Machine-learning estimates, not calculations

| crystal | functional | remark | interfacial work of separation [J/m^2] |
|---|---|---|---|
| film of orthorhombic Zr3AlN(001) on antiperovskite Ti3InN(111) | ML-predicted r2SCAN+rVV10 | - | 3.03 |
| film of oP10-CrB4(101) on cubic YB12(100) | ML-predicted r2SCAN+rVV10 | - | 4.12 |
| film of Ruddlesden-Popper Ba2ZrS4(001) on triclinic HfZrO4(001) [baddeleyite (001)] | ML-predicted r2SCAN+rVV10 | - | 1.09 |
| film of rhombohedral HgIn(01-12) on tetragonal Mo3B2(100) | ML-predicted r2SCAN+rVV10 | - | 2.56 |
| film of trigonal Ta2C(0001) on P-AuBr(001) | ML-predicted r2SCAN+rVV10 | this method failed a lab check: work of separation | 1.82 |
| film of hexagonal LaSeF(10-12) on rhombohedral KSmS2(0001) | ML-predicted r2SCAN+rVV10 | - | 0.39 |
| film of orthorhombic Ta5B6(010) on orthorhombic Nb2B3(010) | ML-predicted r2SCAN+rVV10 | - | 6.17 |
| Pm-3m LaCd(100) on Pm-3m HoTl(100) | ML-predicted r2SCAN+rVV10 | - | 2.48 |
| film of hexagonal Ti2AlC(0001) on trigonal ZrTe2(0001) | ML-predicted r2SCAN+rVV10 | - | 2.13 |
| P63/mcm Sc5Si3(0001) on I222 Ag2BaSnS4(100) | ML-predicted r2SCAN+rVV10 | this method failed a lab check: work of separation | 2.3 |
| film of sulvanite-type Cu3VSe4(110) on CdSb-type ZnAs(010) | ML-predicted r2SCAN+rVV10 | - | 0.86 |
| film of C49 ZrSi2(010) on monoclinic V2O5(001) | ML-predicted r2SCAN+rVV10 | this method failed a lab check: work of separation | 2.84 |
| film of orthorhombic Ta5B6(010) on orthorhombic Pb3O4(100) | ML-predicted r2SCAN+rVV10 | this method failed a lab check: work of separation | 2.87 |
| film of tetragonal SrTiN2(001) on cubic SiGe(110) | ML-predicted r2SCAN+rVV10 | - | 0.76 |
| film of cubic ZrMo2(100) on bcc Nb(100) | ML-predicted r2SCAN+rVV10 | - | 4.96 |
| I4/mmm MoSi2(001) on P63mc MgTe(10-10) | ML-predicted r2SCAN+rVV10 | this method failed a lab check: work of separation | 0.79 |
| film of C15 ScNi2(110) on hexagonal TaSi2(10-10) | ML-predicted r2SCAN+rVV10 | - | 4.92 |
| film of rhombohedral MgAl2Se4(0001) on cubic SrTiO3(110) | ML-predicted r2SCAN+rVV10 | - | 0.23 |
| Fm-3m BaS(100) on F-43m GaSb(100) | ML-predicted r2SCAN+rVV10 | - | 0.71 |
| film of zircon-type CaCrO4(101) on trigonal Li2CeP2(0001) | ML-predicted r2SCAN+rVV10 | - | 0.96 |
| P6/mmm LaZn5(0001) on Pm-3m Ca3SnO(110) | ML-predicted r2SCAN+rVV10 | this method failed a lab check: work of separation | 1.6 |
| film of tetragonal FePt(101) on hexagonal WB2(0001) | ML-predicted r2SCAN+rVV10 | - | 4.94 |
| Fm-3m Au(110) on Pnma TiSi(110) | ML-predicted r2SCAN+rVV10 | - | 2.81 |
| Pm-3m MgPd(110) on P42/mnm IrO2(101) | ML-predicted r2SCAN+rVV10 | - | 2.81 |
| polar orthorhombic hafnia-type HfO2(110)/Pt(111) interface | ML-predicted r2SCAN+rVV10 | this method failed a lab check: a work of adhesion's change between two substrates | 1.7 |
| film of bcc V(100) on hexagonal BaAg5(10-10) | ML-predicted r2SCAN+rVV10 | - | 2.52 |
| R-3m KLaTe2(10-11) on I-4 InPS4(100) | ML-predicted r2SCAN+rVV10 | - | 0.2 |
| film of orthorhombic MgTe2O5(010) on trigonal CaMg2Bi2(10-11) | ML-predicted r2SCAN+rVV10 | - | 0.77 |
| film of L12 VIr3(100) on tetragonal Zr2Ni(110) | ML-predicted r2SCAN+rVV10 | - | 5.53 |
| film of cubic SrTl(111) on fcc Al(111) | ML-predicted r2SCAN+rVV10 | - | 1.4 |
| film of hexagonal WN(10-12) on hexagonal Hf(0001) | ML-predicted r2SCAN+rVV10 | - | 5.44 |
| film of L10 NbIr(101) on fcc Ag(110) | ML-predicted r2SCAN+rVV10 | - | 2.53 |